Neural-network predictions for materials that may not exist.

MoNa<sub>2</sub>S<sub>4</sub> (I-42m) by ML-r2SCAN+rVV10 → bulk modulus B 22 GPa
Ga<sub>2</sub>Mn<sub>2</sub>Th (I4/mmm) by ML-DFT (r2SCAN) → bulk modulus B 91 GPa
PtIrRhNi (P4mm) by ML-DFT (r2SCAN) → bulk modulus B 279 GPa
IrNi<sub>2</sub>Ba<sub>2</sub> (R-3m) by ML-r2SCAN+rVV10 → bulk modulus B 35 GPa